Machine-learning estimates, not calculations

Crystal	Space group	Case	Functional	Remark	Result
alpha-Al2O3	R-3c	S on O's site next to Ti on Al's site	ML-HSE06	shallow levels aren't counted	(+/0) thermodynamic transition level above the valence band edge 4.16 eV
monoclinic ZrO₂	-	calcium substituting for zirconium paired with an interstitial manganese atom	ML-predicted HSE06	shallow levels aren't counted	(-/2-) thermodynamic transition level above the valence band edge 3.96 eV